| compound | functional | remark | threshold-voltage change (ΔVTH) [V] |
|---|---|---|---|
| a-SiO2/(Pa,Ga)Ox/a-HfO2 (Pa:Ga = 75:25 in the interlayer) | ML-r²SCAN | a learned potential made the glass; this method failed a lab check; the HfO2 is largely crystalline | -0.133 |
| amorphous SiO2–HfO2 dielectric stack incorporating an interlayer of palladium oxide | ML-r²SCAN | a learned potential made the glass; this method failed a lab check; the HfO2 is largely crystalline | -0.401 |
| amorphous SiO2/HfO2 with an oxide layer of 75% Na and 25% Ge | ML-r²SCAN | a learned potential made the glass; this method failed a lab check; the HfO2 is largely crystalline | -1.225 |
| amorphous SiO2/HfO2 with an oxide layer of 50% Ta and 50% Y | ML-r²SCAN | a learned potential made the glass; this method failed a lab check; the HfO2 is largely crystalline | -0.194 |
| a-SiO2/(Pr,Sr)Ox/a-HfO2 (Pr:Sr = 75:25 in the interlayer) | ML-r²SCAN | a learned potential made the glass; this method failed a lab check; the HfO2 is largely crystalline | -0.798 |
| amorphous SiO2/HfO2 stack with a layer of molybdenum oxide at a cation areal density of 3.6×10¹⁴ cm⁻² | ML-r²SCAN | a learned potential made the glass; this method failed a lab check; the HfO2 is largely crystalline | -0.245 |
| a-SiO2/(W,Y)Ox/a-HfO2 (W:Y = 75:25 in the interlayer) | ML-r²SCAN | a learned potential made the glass; this method failed a lab check; the HfO2 is largely crystalline | -0.220 |
| a-SiO2/(Mg,Be)Ox/a-HfO2 (Mg:Be = 75:25 in the interlayer) | ML-r²SCAN | a learned potential made the glass; this method failed a lab check; the HfO2 is largely crystalline | -0.259 |